Machine-learning estimates, not calculations

## monoclinic hafnia, pair made of a Si-for-Hf substitution and a Mo-for-Hf substitution (Si_Hf–Mo_Hf)
surrogate HSE06 results
binding energy Eb for Mo_Hf^{2+} + Si_Hf^{0} ⇌ (Mo_Hf-Si_Hf)^{2+} (positive = bound): 0.7 eV

## beta-silicon carbide, pair made of a Zn-for-C substitution and a Te-for-Si substitution (Zn_C–Te_Si)
ML-estimated HSE06 results
binding energy Eb for Te_Si^{2+} + Zn_C^{2-} ⇌ (Te_Si-Zn_C)^{0} (positive = bound): 2.61 eV